Estimated by a model fitted to DFT

1. fluorite-type cobalt disilicide, silicon-vacancy-assisted migration of silicon-site tantalum: surrogate DFT (r2SCAN) migration barrier 2.16 eV
2. zinc-blende SiGe (F-43m), interstitial H next to interstitial vanadium (V, which isn't a vacancy), an ordered alloy: surrogate hybrid DFT (HSE06) complex binding energy (H_i[-1] + vanadium_i[+1] → (H_i-vanadium_i)[0], positive if bound) 1.26 eV
3. zinc blende gallium(III) arsenide, diffusion of interstitial bismuth, -1 charge state: ML-predicted hybrid DFT (HSE06) migration barrier 1.14 eV
4. zinc blende cadmium telluride, diffusion of interstitial silicon, -2 charge state: ML-estimated DFT (r2SCAN) migration barrier 0.81 eV